Machine-learning estimates for possibly hypothetical materials:

Within ML-r2SCAN meta-GGA, BaAgCuSe2 (Cmme) is found to have a static dielectric constant of 16.8.